Mo2InTa5Ca (space group Cmmm) was studied in ML-r2SCAN, where its longitudinal sound velocity vL equals 4.09 km/s.

GeMo2I8Br4 (space group C2/c) was studied in ML-r2SCAN+U+rVV10, where its V/N equals 36.4 A^3/atom.

Within ML-HSE06, the (310) surface plane of Bi6Po2Te4Se3 (space group C2/m) (from the bulk band edges) is found to have an electron affinity χ of 4.27 eV.

Fe4O11Ta2 (space group P-1) was studied in ML-r2SCAN+U and HSE06, where its highest polar LO phonon frequency equals 902 cm⁻¹.

Pt2Cu3Co4Ga3 (space group P4/mmm) was studied in ML-r2SCAN, where its r.m.s. Fermi speed equals 5.03 ×10⁵ m/s.

Se vacancy in GaSbSe (space group Pm) (in the growth that favours it most) was studied in ML-r2SCAN+rVV10 with HSE06 band edges (remark: further charges may be stable), where its E_form at the VBM (q = 0) equals 1.57 eV.

Within ML-r2SCAN, YZr2Zn2 (space group C2/m) is found to have an Im ε_inter at ħω = 2 eV of 21.1.

Within ML-r2SCAN, Zr2Ca6SiO12 (space group P-1) (at 300 kelvin) is found to have an anharmonic linewidth/frequency (heat-capacity-weighted, %) of 3.98.

Au3SrAs4 (space group P4/mmm) was studied in ML-r2SCAN, where its optical reflectivity R at 550 nm equals 48.5 %.

Within ML-r2SCAN, Ra2BiV2O11As (space group P21/c) is found to have an energy offset between the first and second valence bands of 0.000 eV.

Within ML-r2SCAN+rVV10, PtSr2Sb2 (space group C2/m) is found to have a longitudinal sound velocity vL of 3.58 km/s.

Within ML-r2SCAN, AlIr5Si2 (space group P4/mmm) is found to have a largest local moment of 0.279 μB.